Surrogate-model predictions

ML-predicted r2SCAN run on In2O3 (space group Ia-3), migration of interstitial titanium, bixbyite, charge +3 finished: energy barrier for diffusion (excluding formation) = 1.45 eV
surrogate HSE06 run on monoclinic HfO2, substitutional potassium on the hafnium sublattice paired with nitrogen replacing an oxygen atom finished: complex binding energy, K_Hf(-1) + N_O(+4) → K_Hf–N_O(+3) = 3.41 eV
ML-predicted HSE06 run on β-Si3N4, substitutional Sb on the Si site adjacent to Ca on the Si sublattice finished: binding energy of the neutral pair = 3.84 eV
ML-predicted HSE06 run on wurtzite AlN (space group P63mc), Mn on Al's site next to O on N's site finished: binding energy of the -2 complex = 0.43 eV
ML-estimated r2SCAN run on fluorite CaF2, Sb in interstitial configuration in charge state +1 finished: hopping barrier for long-range diffusion = 1.03 eV
ML-HSE06 run on monoclinic Ga2O3, substitutional Mo on the Ga site with an interstitial Cr atom as its nearest neighbour (remark: shallow levels aren't counted) finished: transition level for +4/+3 relative to the VBM = 1.42 eV
surrogate r2SCAN run on SiO2 (space group P3221), interstitial bromine diffusion, α-quartz, charge +1 finished: migration energy = 0.51 eV
estimated HSE06 run on MgO (space group Fm-3m), Ag on Mg's site next to a vacancy of Mg (remark: shallow levels aren't counted) finished: thermodynamic -2/-3 level above the valence band = 3.4 eV